Machine-learning estimates, not calculations

Ruthenium interstitial migration in monoclinic hafnium(IV) oxide (space group P21/c, No. 14) (q=0) was studied in ML-DFT-HSE06, where its migration barrier equals 2.65 eV.